Task: estimate the ML-r2SCAN meta-GGA result for ThN (space group Fm3̄m).
Answer: Debye temperature θD 355 K

Q: What does ML-r2SCAN meta-GGA give for TiNb₂O₇ (space group P1̄)?
A: The C12 is 102 GPa.